Machine-learning estimates for possibly hypothetical materials (not first-principles results)

| Crystal | Symmetry | Functional | Result |
|---|---|---|---|
| MgHgTe2 | I-42d | ML-hybrid DFT (HSE06) | electronic part of the relative permittivity (ε_el) 7.19 |
| CaCd11Hg6Se6S12 | P1, triclinic | ML-DFT (r2SCAN) | optical dielectric constant calculated with r2SCAN 6.67 |
| NbGd3O7 | C2221, orthorhombic | ML-DFT (r2SCAN) | optical dielectric constant calculated with r2SCAN 4.55 |
| HgGa2Se4 | I-4 | ML-DFT (r2SCAN) | optical dielectric constant calculated with r2SCAN 7.53 |